Properties predicted by machine learning (not first-principles results).

Formula & Space group & Theory & Solar absorptance of an opaque sample [%] \\
\hline
AuZr2S4 & Fd-3m & ML-r²SCAN & 66 \\
orthorhombic Bi1 Sn2 Ta5 & Fmmm & ML-r²SCAN & 45 \\
orthorhombic Nb1 Ti2 Zr1 & Pmma & ML-r²SCAN & 36 \\
tetragonal Er1 Re2 Si2 & I4/mmm & ML-r²SCAN & 46 \\
triclinic Ir2 Ni5 V2 & P$\bar{1}$ & ML-r²SCAN & 32 \\
Fe3CoSn3Pd6Au18 & R3m & ML-r²SCAN & 33 \\
trigonal Bi6 Ho18 Pt5 Si4 & P3m1 & ML-r²SCAN & 52 \\
orthorhombic Hf3 La3 Mg1 & Cmcm & ML-r²SCAN & 35 \\
tetragonal Ge10 P3 Te8 Ti1 & I4/mmm & ML-r2SCAN+rVV10 & 30 \\
hexagonal Ca2 Ga1 Mg3 Ni3 & P$\bar{6}$2m & ML-r²SCAN & 34 \\
tetragonal Al1 Sb6 Zr4 & I$\bar{4}$2m & ML-r²SCAN & 48 \\
trigonal Au3 Ga6 La2 & P$\bar{3}$m1 & ML-r²SCAN & 38 \\